ML-r2SCAN with hybrid band edges gives a-Ta$_{0.5}$Tb$_{0.5}$O$_{1.71}$N$_{0.19}$ deposited on 4H-SiC (remark: a learned potential made the glass; this method failed a lab check; 4f levels left out) a conduction band lineup (insulator measured from the semiconductor) of 0.08 eV.